| crystal | space group | case | method | remark | result |
|---|---|---|---|---|---|
| MgBe2Te3 | Cc, No. 9 | (010) surface, from the bulk band edges | ML-r2SCAN+rVV10 | - | ionization potential 5.53 eV |
| In2FeO6 | P-31m, No. 162 | - | ML-r2SCAN | - | estimated bandgap 0.00 eV |
| Mg2IrGa3 | P63/mmc, No. 194 | - | ML-r2SCAN | - | bulk resistivity at room temperature 26.2 micro-ohm cm |
| film of PdTe on Si(110), with Al segregation | - | - | ML-r2SCAN with HSE06 band edges | this method failed a lab check | Ec − EF at the interface 0.65 eV |
| InSc3O6 | R-3 | - | ML-r2SCAN | - | B0 179 GPa |
| La2Rh3PdSi4 | P-4m2, No. 115 | (100) surface | ML-LDA | - | E_vac − EF 4.13 eV |
| Au | Fm-3m | dilute Zn solute | ML-r2SCAN | - | dissolution energy from the elemental solute -0.53 eV |
| amorphous hafnium-germanium (47 at.% Hf and 53 at.% Ge) | - | - | ML-r2SCAN+rVV10 | a learned potential made the glass | modulus of elasticity in tension 108 GPa |
| CuMg(AsO4)(OH) | Pnma, No. 62 | - | ML-r2SCAN | - | electron effective mass m* 10.0 m_0 |
| barium indium tantalate | Pm, No. 6 | - | ML-r2SCAN, averaged at 300 K, over all directions | - | average hole effective mass 2.02 m_0 |
| amorphous SiO2/HfO2 gate stack with 75% B–25% Nd oxide dipole layer | - | - | ML-r2SCAN | a learned potential made the glass; this method failed a lab check; the HfO2 is largely crystalline | ΔVth -0.312 V |
| Al(111)/ZrO2(111) (baddeleyite structure) stack | - | - | ML-r2SCAN+rVV10 with HSE06 band edges | - | Ec − EF at the interface 0.95 eV |